Surrogate-model predictions

estimated HSE06 run on m-hafnium oxide, As_O-Na_i finished: complex binding energy (neutral pair from neutral constituents, positive if bound) = 3.63 eV
estimated HSE06 run on zinc-blende cadmium telluride, Ga_Cd-F_i finished: complex binding energy (EF at midgap, positive if bound) = 0.46 eV
surrogate HSE06 run on diamond cubic Si (space group Fd-3m), As on Si's site next to La on Si's site finished: complex binding energy (EF at midgap, positive if bound) = 0.91 eV
estimated HSE06 run on sinoite (disilicon dinitride oxide), Ag_Si-N_O finished: complex binding energy (Ag_Si⁺ + N_O⁰ → (Ag_Si–N_O)⁺, positive if bound) = 2.21 eV
surrogate HSE06 run on alpha-alumina (space group R-3c, rhombohedral), C_Al-Nb_Al finished: complex binding energy (C_Al⁺ + Nb_Al²⁺ → (C_Al–Nb_Al)³⁺, positive if bound) = 0.46 eV
ML-HSE06 run on 4H-SiC (space group P63mc), P on C's site next to Pt on Si's site finished: complex binding energy (EF at midgap, positive if bound) = 1.04 eV
surrogate HSE06 run on MgO (magnesium oxide) (space group Fm-3m, cubic), F_O-Sr_Mg finished: complex binding energy (neutral pair from neutral constituents, positive if bound) = 0.44 eV
ML-predicted HSE06 run on InGaZnO4 (IGZO) (space group P2/m, monoclinic), Sn_In-Sr_In, compositionally ordered alloy finished: complex binding energy (EF at the VBM, positive if bound) = -0.08 eV
surrogate HSE06 run on wurtzite gallium nitride (space group P6_3mc, hexagonal), F_i-O_i finished: complex binding energy (F_i⁺ + O_i⁰ → (F_i–O_i)⁺, positive if bound) = 1.31 eV
ML-estimated HSE06 run on h-BN (space group P63/mmc), vacancy of N next to interstitial Na finished: complex binding energy (V_N⁻ + Na_i⁺ → (V_N–Na_i)⁰, positive if bound) = 2.96 eV
ML-HSE06 run on 2H-molybdenum disulfide, Se_S-Ni_i finished: complex binding energy (EF at the CBM, positive if bound) = -0.04 eV
ML-predicted HSE06 run on C (carbon) (space group Fd-3m, cubic), Cl_C-Mn_i finished: complex binding energy (neutral pair from neutral constituents, positive if bound) = 4.75 eV
estimated HSE06 run on beta-silicon nitride (space group P6_3/m, hexagonal), B_Si-Ga_N finished: complex binding energy (B_Si⁰ + Ga_N³⁺ → (B_Si–Ga_N)³⁺, positive if bound) = 4.13 eV
surrogate HSE06 run on CaF2 (space group Fm-3m), Cl on F's site next to W on Ca's site finished: complex binding energy (Cl_F⁰ + W_Ca²⁺ → (Cl_F–W_Ca)²⁺, positive if bound) = 0.68 eV
ML-HSE06 run on α-quartz silica, Re_Si-O_i finished: complex binding energy (neutral pair from neutral constituents, positive if bound) = 3.84 eV
ML-HSE06 run on wurtzite AlN (space group P63mc), P on Al's site next to a vacancy of N finished: complex binding energy (EF at the VBM, positive if bound) = -2.48 eV
estimated HSE06 run on germanium-I, Li_i-Na_i finished: complex binding energy (Li_i⁺ + Na_i⁺ → (Li_i–Na_i)²⁺, positive if bound) = -0.2 eV
surrogate HSE06 run on Cu2O (space group Pn-3m), Cl on O's site next to F on O's site finished: complex binding energy (EF at the CBM, positive if bound) = -0.18 eV
surrogate HSE06 run on β-Ga2O3 (space group C2/m), Mo on Ga's site next to S on O's site finished: complex binding energy (Mo_Ga³⁺ + S_O⁰ → (Mo_Ga–S_O)³⁺, positive if bound) = -0.1 eV
surrogate HSE06 run on monoclinic zirconia (space group P2_1/c, monoclinic), Li_Zr-O_i finished: complex binding energy (Li_Zr⁻ + O_i⁰ → (Li_Zr–O_i)⁻, positive if bound) = 1.41 eV
estimated HSE06 run on zinc-blende ZnS, Ag_Zn-N_i finished: complex binding energy (Ag_Zn⁻ + N_i⁻ → (Ag_Zn–N_i)²⁻, positive if bound) = -0.37 eV
ML-HSE06 run on zincite (zinc oxide), potassium-on-zinc substitution next to a nitrogen-on-oxygen substitution finished: complex binding energy (K_Zn⁻ + N_O³⁺ → (K_Zn–N_O)²⁺, positive if bound) = 2.4 eV
ML-HSE06 run on α-quartz GeO2 (space group P3121), vacancy of O next to interstitial Be finished: complex binding energy (EF at midgap, positive if bound) = 0.22 eV
surrogate HSE06 run on hexagonal La2O3 (space group P-3m1), Ba on La's site next to Zr on La's site finished: complex binding energy (neutral pair from neutral constituents, positive if bound) = 4.53 eV